These calculated values have been blurred a little, so none is exact.

For an oxygen–aluminum divacancy in α-aluminium oxide (R-3c) (remark: v_Al–v_O(+3) can rearrange into a lower defect; the host may rearrange around v_Al–v_O(+3); the host may rearrange around v_Al–v_O(+2)), the approximate DFT-HSE06 (3+/2+) defect level below the bottom of the conduction band is 7.3 eV.
The (2+/+) defect level below the bottom of the conduction band for P on Si's site next to vanadium (V, which isn't a vacancy) on Si's site in 4H-SiC (P63mc), according to approximate DFT-HSE06, is about 2.8 eV.
The (+/0) defect level below the bottom of the conduction band obtained with approximate DFT-HSE06 for Ca on Hf's site next to Lu on Hf's site in monoclinic HfO2 (P21/c) (remark: the host may rearrange around Ca_Hf–Lu_Hf(+1); the host may rearrange around Ca_Hf–Lu_Hf(0)) is 5.16 eV.
Based on approximate DFT-HSE06, the (0/-) defect level below the bottom of the conduction band for Sc replacing Si next to Mg replacing Si in 4H-carborundum is estimated at 2.13 eV.
[approximate DFT-HSE06] The (3+/+) defect level below the bottom of the conduction band for C on O's site next to interstitial H in monoclinic HfO2 (P21/c) is about 2.94 eV.
Here the (-/2-) defect level below the bottom of the conduction band for Ti replacing Si next to B replacing Si in β-trisilicon tetranitride is given by approximate DFT-HSE06 as about 1.59 eV.
Within the approximate DFT-HSE06 approximation, the (2+/+) defect level below the bottom of the conduction band for a native O interstitial next to Sn replacing In in bixbyite indium sesquioxide takes the value about 1.87 eV.
System: F replacing O next to F replacing O in bixbyite scandium(III) oxide; functional: approximate DFT-HSE06; (-/2-) defect level below the bottom of the conduction band: -0.5 eV.
Within the approximate DFT-HSE06 approximation, the (-/2-) defect level below the bottom of the conduction band for B on Si's site next to C on N's site in Si2N2O (Cmc21) (remark: B_Si–C_N can rearrange into a lower defect) takes the value 1.57 eV.
Modelling Sn on a lattice site next to B on a lattice site in cubic diamond (carbon) with approximate DFT-HSE06, one finds that the (+/0) defect level below the bottom of the conduction band is about 4.7 eV.
Note on Y replacing Hf next to N replacing O in hafnium zirconate (HfZrO4) (Pc, ordered alloy): (3+/2+) defect level below the bottom of the conduction band with approximate DFT-HSE06 is 4.89 eV.
The approximate DFT-HSE06 value of the (2+/+) defect level below the bottom of the conduction band for Se on a lattice site next to As on a lattice site in elemental silicon (Si) (remark: at or just beyond a band edge in HSE06) is about 1.18 eV.
Going by approximate DFT-HSE06, the (+/0) defect level below the bottom of the conduction band for an oxygen–magnesium divacancy in magnesium monoxide (MgO) should be about 6.0 eV.
[approximate DFT-HSE06] The (+/0) defect level below the bottom of the conduction band for an oxygen divacancy in corundum (aluminium oxide) is 3.68 eV.
For the (+/0) defect level below the bottom of the conduction band of Li on Ga's site next to Si on Ga's site in beta-Ga2O3 (C2/m), approximate DFT-HSE06 yields 2.97 eV.
In approximate DFT-HSE06, the (6+/5+) defect level below the bottom of the conduction band associated with N replacing O next to F replacing O in hafnium dioxide (HfO2) (Pca2_1) (remark: the host may rearrange around F_O–N_O(+6); F_O–N_O(+6) may not be converged; F_O–N_O(+5) may not be converged) is 5.0 eV.
